Estimates, from a fitted model

Columns: ML-estimated elastic constant C13 [GPa]; ML-estimated formation enthalpy [eV/atom]; ML-estimated Debye temperature [K]; ML-estimated bulk modulus [GPa]; ML-estimated total thermal conductivity [W/(m K)]
KRbSO$_{4}$, 18.2 -2.12 294 29.4 1.1
Fe0.05Ru0.95, 170 0.03 529 313 72